{"compound": "LiCaMn2H2P3O12", "space_group": "C2/c", "method": "ML-r²SCAN+U", "maximum sphere-projected spin moment [Bohr magnetons]": 4.3}
{"compound": "samarium manganese indium oxide (Sm2MnInO6)", "space_group": "P21/c", "method": "ML-r²SCAN+U", "remark": "4f moments left out", "maximum sphere-projected spin moment [Bohr magnetons]": 3.4}
{"compound": "Sr3Bi2MnO9", "space_group": "R-3m", "method": "ML-r²SCAN+U", "maximum sphere-projected spin moment [Bohr magnetons]": 2.9}
{"compound": "molybdenum chromium boride (Mo2CrB2)", "space_group": "P4/mbm", "method": "ML-r2SCAN", "maximum sphere-projected spin moment [Bohr magnetons]": 1.0}
{"compound": "Ti3Mn2Pd intermetallic", "space_group": "P4/mmm", "method": "ML-r2SCAN", "maximum sphere-projected spin moment [Bohr magnetons]": 0.6}
{"compound": "YGdCsHO4", "space_group": "P-1", "method": "ML-r2SCAN", "maximum sphere-projected spin moment [Bohr magnetons]": 6.9}
{"compound": "CuPd2Au2 intermetallic", "space_group": "I4/mmm", "method": "ML-r2SCAN", "maximum sphere-projected spin moment [Bohr magnetons]": 0.3}
{"compound": "CaIn7Ni4Pd4 intermetallic", "space_group": "P42/mcm", "method": "ML-r2SCAN", "maximum sphere-projected spin moment [Bohr magnetons]": 0.4}